Estimated by a model fitted to DFT

α-quartz SiO2, complex of fluorine on the oxygen site and a carbon interstitial | estimated HSE06 (remark: shallow levels aren't counted) | +3/+2 thermodynamic level (from VBM): 0.97 eV
monoclinic HfO2, Ag on Hf's site next to Mg on Hf's site | ML-HSE06 (remark: shallow levels aren't counted) | -2/-3 thermodynamic level (from VBM): 1.72 eV
tetragonal rutile SnO2, one Cd atom in place of a host Sn atom directly beside a vacancy on the Sn sublattice | estimated HSE06 (remark: shallow levels aren't counted) | ε(-1/-2) above the valence band maximum: 1.7 eV
4H-SiC [P63mc], Mg_Si substitution next to a S_C substitution | surrogate HSE06 (remark: shallow levels aren't counted) | ε(+1/0) − E_V: 0.34 eV